Surrogate-model predictions for possibly hypothetical materials (not calculations).

## Ba$_{3}$SrSnS$_{2}$O$_{16}$ (#25)
ML-r²SCAN results
formation energy: -2.2 eV atom⁻¹

## amorphous Cu57Pb22Zr21 oxide
ML-r²SCAN with HSE06's shift results
remark: a learned potential made the glass; this method failed a lab check
estimated Tauc optical gap: 3.3 eV

## interface between V$_{3}$W and amorphous SiO$_{2}$
ML-r²SCAN results
remark: a learned potential made the glass; this method failed a lab check
metal gate effective work function: 4.0 eV

## triclinic Mo₂Ca₂Ba₄Se₉S₃ (P1)
ML-r²SCAN results
estimated energy gap: 0.7 eV

## AgMg(110) on a B$_{2}$O$_{3}$(01$\bar{1}$1) substrate
ML-r²SCAN+rVV10 results
remark: this method failed a lab check
work of interfacial separation per unit area: 0.3 J m⁻²

## monoclinic MoHoO₄Cl (C2/m)
ML-r²SCAN results
mean linear CTE at 300 K: 8 10⁻⁶/K

## monolayer α-In2Se3 (octahedral In down) on RuO2(110)
ML-r²SCAN+rVV10 results
unrelaxed W$_{sep}$: 0.5 J m⁻²

## TaMoMn (#74)
ML-r²SCAN results
formation energy: 0.0 eV atom⁻¹

## non-crystalline BYSiO$_{x}$N$_{y}$ (B:Y:Si = 78:11:11, O:N = 70:30)
ML-r²SCAN+rVV10 results
remark: a learned potential made the glass
dens.: 2.5 g/cm³

## Lu$_{2}$NiP$_{2}$ (#115)
ML-r²SCAN results
estimated energy gap: 0.0 eV

## CuAu(101) on MgTiO3(0001) (ilmenite structure)
ML-r²SCAN+rVV10 results
remark: this method failed a lab check
work of interfacial separation per unit area: 0.8 J m⁻²

## BaSr2CaBi2O (P4mm)
ML-PBE0 results
formation energy: -1.7 eV atom⁻¹